Machine-learning estimates, not calculations

estimated r2SCAN+rVV10 gives Pt₂Si(101) covered by NbSi₂(0001) a work of separation of 3.46 J/m2. estimated r2SCAN+rVV10 gives P6/mmm TiB2(10-12) on I4/mmm Ba2HfS4(001) (remark: this method failed a lab check: work of separation) a work of separation of 1.42 J/m2. estimated r2SCAN+rVV10 predicts that LaRh(010) covered by Ti(101̄0) has a work of separation of 2.65 J/m2. estimated r2SCAN+rVV10 predicts that Ta₃B₂(100) covered by Nb(110) has a work of separation of 5.12 J/m2. estimated r2SCAN+rVV10 predicts that B₆As(101̄1) covered by Mo₂GaC(101̄0) (remark: this method failed a lab check: work of separation) has a work of separation of 1.86 J/m2. estimated r2SCAN+rVV10 predicts that CaMg₂Sb₂(0001) covered by InGaP₂(100) [zincblende (110)] has a work of separation of 0.89 J/m2. estimated r2SCAN+rVV10 predicts that MgAu(110) covered by ScPt₃(110) has a work of separation of 3.31 J/m2. estimated r2SCAN+rVV10 predicts that AgAlSe₂(110) covered by Ca(111) (remark: this method failed a lab check: work of separation) has a work of separation of 1.52 J/m2. estimated r2SCAN+rVV10 predicts that P-6m2 ZrTe(10-11) on Fdd2 Ag2O3(010) (remark: this method failed a lab check: work of separation) has a work of separation of 9.03 J/m2. estimated r2SCAN+rVV10 gives LaCuOS(102) covered by DyCl₃(001) a work of separation of 0.58 J/m2. estimated r2SCAN+rVV10 gives Sn(100) on HfSi(111) (remark: this method has passed no lab check, and failed one on pairs that react) a work of separation of 1.62 J/m2. estimated r2SCAN+rVV10 gives NdGa₂(0001) covered by ScAl₃(111) a work of separation of 2.34 J/m2.